| Compound | Space group | System | Theory | Defect formation enthalpy ΔHf [eV] |
|---|---|---|---|---|
| Cu₅MnS₅ | P6̄2m | V_{S}× center, sulfur chemical potential at its upper limit | ML-r²SCAN+rVV10 | 1.6 |
| Ca₃S₄ | Fdd2 | V_{Ca}× center, calcium chemical potential at its upper limit | ML-r²SCAN+rVV10 | 6.9 |
| MoZr₁₅O₆N₁₈ | R3 | V_{N}× center, nitrogen chemical potential at its upper limit | ML-r2SCAN | 1.5 |
| SiTaS₂ | P6₃/mmc | V_{S}× center, sulfur chemical potential at its upper limit | ML-r2SCAN | 3.3 |
| In2SnS | R3m | neutral S vacancy, S-rich | ML-r²SCAN+rVV10 | 2.3 |
| Au₂Nb₃C | P4₁32 | V_{Nb}× center, niobium chemical potential at its upper limit | ML-r2SCAN | 3.1 |
| CaRuB4 | Pbam | neutral Ca vacancy, Ca-rich | ML-r2SCAN | 3.9 |
| ScBa₂GeO₆ | Fm3̄m | V_{O}× center, oxygen chemical potential at its upper limit | ML-r2SCAN | -0.3 |
| Hf₂Y₅O₁₂ | C2/m | V_{O}× center, oxygen chemical potential at its upper limit | ML-r2SCAN | -0.1 |
| Al₃GeTe₂ | P6̄m2 | V_{Al}× center, aluminum chemical potential at its upper limit | ML-r2SCAN | 0.7 |
| MgHgSe₂ | Pmn2₁ | V_{Se}× center, selenium chemical potential at its upper limit | ML-r²SCAN+rVV10 | 1.9 |
| ZnAg₂Sr₂O₂Se₂ | I4/mmm | V_{Ag}× center, silver chemical potential at its upper limit | ML-r2SCAN | 0.4 |
| Au₂RhMn | P4/mmm | V_{Au}× center, gold chemical potential at its upper limit | ML-r2SCAN | 1.3 |
| TiHf₂N₃ | P3̄m1 | V_{N}× center, nitrogen chemical potential at its upper limit | ML-r2SCAN | 3.3 |
| AuSn2Bi | Cmcm | neutral Bi vacancy, Bi-rich | ML-r²SCAN+rVV10 | 0.7 |
| TeSe₂ | P3̄m1 | V_{Se}× center, selenium chemical potential at its upper limit | ML-r2SCAN | 0.8 |
| Ag₃YCa₂ | Cmmm | V_{Ag}× center, silver chemical potential at its upper limit | ML-r2SCAN | 0.9 |
| CuNaPO₄ | P2₁/c | V_{O}× center, oxygen chemical potential at its upper limit | ML-r2SCAN | 3.9 |
| LuNaF₄ | C2/m | V_{F}× center, fluorine chemical potential at its upper limit | ML-r2SCAN | 6.7 |
| Al₃RuSc₂ | P6₃/mmc | V_{Sc}× center, scandium chemical potential at its upper limit | ML-r2SCAN | 3.0 |
| La8SnGeBi2Se4 | Pmma | neutral Se vacancy, Se-rich | ML-r2SCAN | 5.0 |
| Fe₃Al | P6₃/mmc | V_{Fe}× center, iron chemical potential at its upper limit | ML-r2SCAN | 1.5 |
| NbAgK₂Te₄ | P2 | V_{Ag}× center, silver chemical potential at its upper limit | ML-r²SCAN+rVV10 | 1.0 |
| Nb₅La₂Sr₅O₁₄ | P4̄m2 | V_{O}× center, oxygen chemical potential at its upper limit | ML-r2SCAN | 6.1 |